crystal & method & remark & formation energy per atom [eV/atom] \\
\hline
non-crystalline Ge$_{7}$As$_{44}$Se$_{49}$ (at.%) & ML-r2SCAN+D3 & a learned potential made the glass & -0.03 \\
non-crystalline As$_{26}$Sb$_{6}$Te$_{68}$ (at.%) & ML-r2SCAN+D3 & a learned potential made the glass & 0.11 \\
non-crystalline Si$_{35}$As$_{27}$Te$_{35}$Se$_{3}$ (at.%) & ML-r2SCAN+D3 & a learned potential made the glass & 0.02 \\
non-crystalline SiO$_{2}$–SrO (59 mol% SiO$_{2}$, 41 mol% SrO) & ML-r2SCAN & a learned potential made the glass & -3.11 \\
non-crystalline Si$_{32}$Se$_{13}$S$_{55}$ (at.%) & ML-r2SCAN+D3 & a learned potential made the glass & -0.56 \\
non-crystalline Y$_{0.46}$Si$_{0.4}$Al$_{0.14}$O$_{0.9}$N$_{0.53}$ & ML-r2SCAN & a learned potential made the glass & -2.63 \\
non-crystalline As$_{17}$Se$_{83}$ (at.%) & ML-r2SCAN+D3 & a learned potential made the glass & 0.05 \\
non-crystalline Al$_{2}$O$_{3}$–SiO$_{2}$–Sc$_{2}$O$_{3}$ (58.3 mol% Al$_{2}$O$_{3}$, 33.3 mol% SiO$_{2}$, 8.3 mol% Sc$_{2}$O$_{3}$) & ML-r2SCAN & a learned potential made the glass & -3.14 \\